Estimates, from a fitted model

Columns: ML-estimated band gap [eV]; ML-estimated energy of formation [eV/atom]
Cs₀.₂Rb₀.₈SnBr₃: 2.21 -1.33
PbTe₀.₆₆Se₀.₃₄: 0.26 -0.40
RbSm₃Se₅: 1.87 -2.04
Al₃FeCBO₉: 3.83 -2.67
InB₂N₃: 3.40 -0.65
BiBr0.09I0.91O: 1.72 -0.99
Fm-3m ZnHfN2: 2.44 -1.20
Se0.05S0.95: 2.56 -0.02
CaLi₂SnSe₄: 2.15 -1.25
BaBrO₂Sb: 3.49 -2.21
Al₀.₉₈Ga₂.₀₂Si₀.₀₀₀₃N₃: 4.09 -1.03
RbSrHI₂O₇: 4.21 -1.30
Ba₀.₀₄₅Sr₀.₂₅₅Ca₀.₃MoPb₀.₄O₄: 3.50 -2.30
Na₀.₉Ag₀.₁SnAsS₄ (No. 58): 2.06 -0.57
Ba₃Bi₂PbSe₈: 0.81 -1.17
Sr₂TlIn₃O₇: 3.09 -2.15